| Crystal | Space group | System | Functional | Energy of formation [eV] |
|---|---|---|---|---|
| Ag2SiTeS2 | Imm2 | V_{Te}×, in the tellurium-rich limit | ML-r2SCAN+rVV10 | 1.69 |
| SrBiCuS3 | Pnma | V_{S}×, in the sulfur-rich limit | ML-r2SCAN+rVV10 | 2.44 |
| Sr3Hf3Mg3Cr2O18 | Cmcm | V_{Mg}×, in the magnesium-rich limit | ML-r2SCAN | 8.65 |
| Fe8Ir | I4/mmm | V_{Fe}×, in the iron-rich limit | ML-r2SCAN | 1.77 |
| Ba2Hf7O16 | R-3 | V_{O}×, in the oxygen-rich limit | ML-r2SCAN | 6.41 |
| Zr5AlSb3 | P6_3/mcm | V_{Zr}×, in the zirconium-rich limit | ML-r2SCAN | 1.78 |
| Y4AlAs2 | Cmcm | neutral As vacancy, As-rich | ML-r2SCAN+rVV10 | 4.45 |
| ThNi3 | P6_3/mmc | V_{Ni}×, in the nickel-rich limit | ML-r2SCAN | 0.75 |
| Zr4C3O | C2/m | V_{O}×, in the oxygen-rich limit | ML-r2SCAN | 5.66 |
| alpha-Ag3VO4 | - | v_{O}×, in the oxygen-rich limit | ML-r2SCAN | 2.90 |
| Y2Be2SiO7 | P2_1 | V_{O}×, in the oxygen-rich limit | ML-r2SCAN | 6.38 |
| TiGe2 | Cmcm | V_{Ge}×, in the germanium-rich limit | ML-r2SCAN | 0.79 |
| ScCdSbTe | P4/mmm | neutral Sc vacancy, Sc-rich | ML-r2SCAN+rVV10 | 2.76 |
| Ca6Zn2As2Se5 | P63/mmc | neutral Se vacancy, Se-rich | ML-r2SCAN+rVV10 | 5.19 |
| MgCrPd14 | P4/mmm | V_{Mg}×, in the magnesium-rich limit | ML-r2SCAN | 3.34 |
| Tl3Fe2S4 | Pnma | neutral Fe vacancy, Fe-rich | ML-r2SCAN | 1.90 |
| CrSb2Po | P4/mmm | neutral Po vacancy, Po-rich | ML-r2SCAN+rVV10 | 0.95 |
| Ti3TaCl2 | Im-3m | V_{Cl}×, in the chlorine-rich limit | ML-r2SCAN | 3.10 |
| Ba5SrLa2Cr4O15 | Cc | V_{O}×, in the oxygen-rich limit | ML-r2SCAN+U | 5.11 |
| Ba3Pd4Bi4 | Immm | neutral Ba vacancy, Ba-rich | ML-r2SCAN | 3.57 |
| Be3Ta2O8 | C2/c | neutral Ta vacancy, Ta-rich | ML-r2SCAN | 15.73 |
| Ca2Ta2O7 | Cmcm | neutral O vacancy, O-rich | ML-r2SCAN | 6.39 |
| Ti4VPd | C2/m | neutral V vacancy, V-rich | ML-r2SCAN | 1.86 |
| Ti5Si2N3 | R-3m | V_{N}×, in the nitrogen-rich limit | ML-r2SCAN | 3.54 |